Machine-learned estimates follow: all values approximate what the named method would give, and none is a calculation or measurement. Some random noise has been added.

In this work, the incremental binding energy (separate cluster and interstitial minus the combined complex, all neutral) for the complex formed when one O atom in an interstitial position joins a vacancy with two Sn on neighbouring lattice sites in Ge at the estimated HSE06 level is about 2.09 eV.
With exchange and correlation described by estimated HSE06, the total complex binding energy (summed formation energies of the neutral constituents minus that of the neutral cluster) for the vacancy-centred Sb2N2V cluster in diamond-cubic Ge (Fd-3m) is about 6.47 eV.
The complex binding energy (isolated defects minus complex) for neutral defects for Ge-site S paired with Si-site Ga in zincblende Si₀.₅Ge₀.₅ (alloy with ordered site occupancy), according to estimated HSE06, is 2.1 eV.
Next is the vacancy-dopant cluster AsV in Si after capturing an interstitial C atom (remark: all defects neutral), where estimated HSE06 puts the incremental interstitial binding energy at 4.83 eV.
With exchange and correlation described by estimated HSE06, the complex binding energy for neutral pair from neutral constituents (positive means attraction) for the complex formed by interstitial Nb and interstitial Pt in diamond-cubic Ge is about 1.38 eV.
Density functional theory with estimated HSE06 puts the sequential binding energy (energy with which the preformed neutral cluster holds one further neutral interstitial) for a dopant-vacancy complex of composition AsV in diamond cubic Si (Fd-3m) after capturing interstitial Ag at 4.4 eV.
Result for a Bi_Ge-Pd_i pair in zinc-blende SiGe (an ordered alloy), estimated HSE06 level, binding energy (positive if they attract) (between neutral defects): 0.13 eV.
For a N-for-Ge substitution next to a vanadium-for-Ge substitution in zinc-blende SiGe (an ordered alloy), estimated HSE06 gives the binding energy (positive means attraction) for neutral pair from neutral constituents as about 1.55 eV.
Our estimated HSE06 estimate of the cluster binding energy (isolated neutral vacancy and dopants minus the neutral cluster) for the vacancy-dopant cluster Ga2BV in Ge is about 1.3 eV.
Note that the estimated HSE06 binding energy (positive if they attract) (between neutral defects) for a nearest-neighbor Pdᵢ–Pdᵢ pair in zincblende Si₀.₅Ge₀.₅ (alloy with ordered site occupancy) is 1.3 eV.
The entry for the (C_Ge + Ru_i) complex in zinc blende Si0.5Ge0.5 (ordered alloy) records the estimated HSE06 complex binding energy for neutral pair from neutral constituents (> 0 is attractive) as about 1.12 eV.
For the pair binding energy (positive = bound) for neutral pair from neutral constituents for interstitial manganese next to a silver substitutional on germanium (Mn<sub>i</sub>–Ag<sub>Ge</sub>) in zinc-blende SiGe (ordered alloy structure), the estimated HSE06 value is 1.5 eV.
For reference, the estimated HSE06 pair binding energy for neutral defects (energy cost of separating the pair) for the complex formed by Mg at the Ge position and Co at an interstitial site (Mg_Ge–Coᵢ) in zinc-blende GeSi (F4̄3m, #216, alloy with ordered site occupancy) is about 1.97 eV.
Turning to a pair made of a cadmium-on-germanium substitution and a copper interstitial defect in zinc-blende GeSi (F4̄3m, alloy with ordered site occupancy), the estimated HSE06 binding energy Eb (energy cost of separating the pair) for neutral pair from neutral constituents amounts to 1.7 eV.
For a selenium–carbon defect pair (Se_Ge–C_Ge) in zinc-blende SiGe (long-range-ordered alloy), we find the estimated HSE06 binding energy of the complex (energy cost of separating the pair) for neutral defects to be 0.6 eV.
The estimated HSE06 prediction for the E_bind (neutral pair from neutral constituents, positive if bound) of the Al_Ge–Cl_Ge pair in Ge is about 1.3 eV.
The Eb (neutral pair from neutral constituents, energy cost of separating the pair) obtained with estimated HSE06 for a nearest-neighbor Mn_Si–Te_Si pair in diamond cubic Si (Fd-3m) is 2.34 eV.
Based on estimated HSE06, the interstitial-to-cluster binding energy for the SV cluster in Si-I after capturing the Al interstitial (remark: all defects neutral) is estimated at 5.0 eV.
